Crystal & Space group & System & Theory & Remark & Result \\
\hline
monolayer α-In2Se3 (octahedral In down) on Re(10-10) & - & - & ML-r2SCAN+rVV10 with HSE06 band edges & this method failed a lab check & electron barrier 0.1 eV \\
TaB$_2$(0001)/MgTe(10$\bar{1}$0) & - & - & ML-r2SCAN+rVV10 with HSE06 band edges & this method failed a lab check & electron barrier 1.3 eV \\
Ta3NC & Cmcm & (130) surface & ML-r2SCAN & - & work function 3.7 eV \\
LiGa2SbSe2 & C2 & - & ML-HSE06+D3 & - & energy of formation -0.7 eV per atom \\
CaTiTeO$_6$ & P2$_1$/c, No. 14 & - & ML-r2SCAN & - & shear modulus 57 GPa \\
BL VTiBr$_4$ & - & - & ML-r2SCAN+rVV10 & this method failed a lab check & work of separation 0.21 J/m² \\
Bi(NH3)2Cl3 & P-1 & - & ML-r2SCAN+rVV10 & - & estimated band gap 3.8 eV \\
Mg$_2$Si$_2$Hg$_4$TeS$_9$ & C2/c, No. 15 & temperature: 300 & ML-r2SCAN & - & mean lattice thermal conductivity with one isotope of each element at 300 K by the Boltzmann equation in r2SCAN 0.5 W/(m K) \\
In$_2$PaCl$_6$ & Immm, No. 71 & - & ML-r2SCAN+rVV10 & - & hole mass 25 m_e \\
RbDyP$_2$O$_7$ & P2$_1$/c, No. 14 & for T = 300 K & ML-r2SCAN & - & isotopically pure lattice thermal conductivity 0.8 W/(m K) \\
LaAsTe(101)/RhF$_3$(01$\bar{1}$2) heterointerface & - & - & ML-r2SCAN+rVV10 with HSE06 band edges & - & valence offset (film less substrate) 1.8 eV \\
6H-SiC(0001) covered by MoNi$_3$ & - & - & ML-r2SCAN with HSE06 band edges & this method failed a lab check & electron barrier 1.3 eV \\
LiC(112)/ZnO$_2$H$_2$(001) heterointerface & - & - & ML-r2SCAN+rVV10 with HSE06 band edges & - & valence offset (film less substrate) 0.6 eV \\
SrCa10Mg2 & Fmmm & (102) surface & ML-r2SCAN & - & work function 2.9 eV \\
C3H8MnN2O6 & P212121 & - & ML-r2SCAN+U & - & energy of formation -0.9 eV per atom \\
Mg$_3$NiMo$_2$O$_8$ & R3, No. 146 & - & ML-r2SCAN, quasi-harmonic to first order & - & mean linear thermal expansion at 300 K by r2SCAN 7 10⁻⁶/K \\
La$_3$UO$_7$ & Cmcm, No. 63 & - & ML-r2SCAN+U & - & shear modulus 56 GPa \\
NiZnAs & Pnma, No. 62 & - & ML-r2SCAN & - & bulk modulus 119 GPa \\
PdSi$_{64}$ & P$\bar{4}$3m, No. 215 & H interstitial (H$_\text{i}$) & an ML model of the study of a defect (r2SCAN, against HSE06's band edges) & further charges may be stable & defect's formation energy in mid-gap, under the growth that favours it 1.5 eV \\
BaSr$_2$Au$_6$ & Ama2, No. 40 & - & ML-r2SCAN & - & shear modulus 19 GPa \\
Ac$_{16}$LaGa$_7$Fe$_8$O$_{48}$ & P$\bar{3}$, No. 147 & - & ML-HSE06 & - & estimated band gap 3.6 eV \\
MnAl$_5$F$_{18}$ & P$\bar{1}$, No. 2 & - & ML-r2SCAN & - & bulk modulus 51 GPa \\
Cu$_2$Sn$_2$Te$_4$Pt$_3$ & C2/m, No. 12 & - & ML-r2SCAN+rVV10 & - & bulk modulus 86 GPa \\
LaSeF(0001)/AlAs(110) heterointerface & - & - & ML-r2SCAN+rVV10 with HSE06 band edges & - & valence offset (film less substrate) -0.7 eV \\
Sr2MnTeO6 & C2/m & (20-1) surface, from the bulk band edges & ML-r2SCAN & - & ionization potential 3.3 eV \\
Nb dissolved in Ni at 800 K & - & - & ML-r2SCAN & - & free energy of segregation to grain boundaries -0.6 eV \\
Li$_2$SiS$_3$ & P2$_1$/c, No. 14 & - & ML-r2SCAN & - & electronic permittivity 4.1 \\
amorphous Te86Al14 oxide & - & - & ML-r2SCAN with HSE06's shift & a learned potential made the glass; this method failed a lab check & estimated Tauc gap 3.6 eV \\
Ga$_3$Am(BO$_3$)$_4$ & P1, No. 1 & - & ML-r2SCAN+U & - & energy of formation -2.6 eV per atom \\
P21/m PbTi3O7(001) on F-43m AlP(100) & - & - & ML-r2SCAN+rVV10 with HSE06 band edges & - & valence offset (film less substrate) -1.6 eV \\
Rb4P3UO12 & Im-3m & - & ML-r2SCAN & - & energy of formation -2.7 eV per atom \\
Ta$_2$V$_3$B$_{12}$ & C2/m, No. 12 & - & ML-r2SCAN & - & resistivity at 300 K 16 μΩ cm \\